This document contains no calculations or measurements, only machine-learned estimates of what each named method would give. Some random noise has been added.

The surrogate HSE06 data give the pair dissociation energy (energy needed to split the neutral pair into isolated neutral defects) for a single Cl interstitial and Sc at a site normally held by B on neighbouring sites in BAs (F-43m) as 3.26 eV.
In surrogate HSE06, the neutral-pair binding energy (positive when the pair is more stable than its separate neutral parts) associated with GaAs with interstitial Ni sitting right next to one Hf atom in an interstitial position is 1.3 eV.
For reference, the surrogate HSE06 pairwise binding energy for a single Bi atom replacing O and Bi occupying one O site on neighbouring sites in Cu2O (Pn-3m) (remark: all defects neutral) is -0.2 eV.
We consider the 1NN complex of a single Ni adatom with Si occupying one Mo site in monolayer MoS2 (remark: all defects neutral), for which the surrogate HSE06 defect-pair binding energy is about 3.0 eV.
Estimated binding energy (drop in energy from two distant neutral defects to one neutral pair) for Si3N4 with one Pd atom in place of a host Si atom sitting right next to one Na atom in an interstitial position (surrogate HSE06): 5.6 eV.
For a system consisting of a complex of a single Mn interstitial and one S atom in place of a host Se atom at nearest-neighbour separation in ZnSe (remark: all defects neutral), the surrogate HSE06 pairwise binding energy is about 0.42 eV.
Question: For a pair of adjacent defects in 3C-SiC comprising interstitial Ti and a single Ca atom replacing Si, what is the neutral binding energy (referenced to the two isolated neutral defects, positive if pairing is favoured) in surrogate HSE06? Answer: about 3.2 eV.
What does surrogate HSE06 give for the pairwise binding energy of a defect pair in ZrSiO4 with the Si monovacancy next to the F_i defect (remark: all defects neutral)? about 3.8 eV.
What does surrogate HSE06 give for the neutral binding energy (referenced to the two isolated neutral defects, positive if pairing is favoured) of the Pt-on-Ce substitution and substitutional C on the O site side by side in CeO2? about 3.3 eV.
The surrogate HSE06 prediction for the neutral complex binding energy of a single Li atom replacing Ge immediately neighbouring Cl occupying one O site in rutile GeO2 is 5.00 eV.
Within the surrogate HSE06 approximation, the complex binding energy (sum of the two neutral formation energies minus that of the neutral pair) for As on the S sublattice as a nearest neighbour of an extra S atom on the monolayer in monolayer MoS2 takes the value 1.4 eV.
For one Li atom in place of a host La atom as a nearest neighbour of a single B atom replacing Al in LaAlO3, the surrogate HSE06 neutral binding energy (referenced to the two isolated neutral defects, positive if pairing is favoured) is 1.08 eV.
Q: What is the surrogate HSE06 pair dissociation energy (energy needed to split the neutral pair into isolated neutral defects) for the first-neighbour pair formed by one Pt atom in place of a host Ga atom and La at a site normally held by Ga in zinc-blende GaAs? A: about 1.1 eV.
The surrogate HSE06 value of the pair dissociation energy (energy needed to split the neutral pair into isolated neutral defects) for the nearest-neighbour configuration of the Si-on-O substitution and substitutional P on the O site in La2O3 (P-3m1) is about 0.6 eV.
If you need the pair binding strength (energy by which the neutral pair lies below its separate neutral constituents) for the 1NN complex of P at a site normally held by N with one Te atom in place of a host N atom in AlN, surrogate HSE06 gives 0.6 eV.
